Values estimated by a neural network for known or invented materials

crystal; symmetry; theory; bulk modulus [GPa]
Ag3 F14 Pd1 Y3; C2/c; ML-r2SCAN; 75